- MgOSb4 (P2_1/c): ML-r²SCAN ħω of the lowest plasmon 14.8 eV
- Nb4CN4 (I4/m): ML-r²SCAN ħω of the lowest plasmon 16.5 eV
- Ta3Se2 (I4/mmm): ML-r²SCAN ħω of the lowest plasmon 21.7 eV
- BaHfMg2 (P4/mmm): ML-r²SCAN ħω of the lowest plasmon 10.0 eV
- Zr6FePd2 (P-62m): ML-r²SCAN ħω of the lowest plasmon 13.6 eV
- Co8Ge2As (Immm): ML-r²SCAN ħω of the lowest plasmon 19.7 eV
- Hf4C2Sb (Cmcm): ML-r²SCAN ħω of the lowest plasmon 19.5 eV
- CaLa3Te6Au4Se2 (Cc): ML-r2SCAN+rVV10 ħω of the lowest plasmon 13.9 eV
- Ir4HfGa5 (P4/mmm): ML-r²SCAN ħω of the lowest plasmon 20.0 eV
- Y2ScGe2 (I4/mcm): ML-r²SCAN ħω of the lowest plasmon 15.0 eV
- Sr16Zn21In3Cu7Ir (Pm): ML-r²SCAN ħω of the lowest plasmon 10.3 eV
- NbV2Si2W3 (R3m): ML-r²SCAN ħω of the lowest plasmon 22.2 eV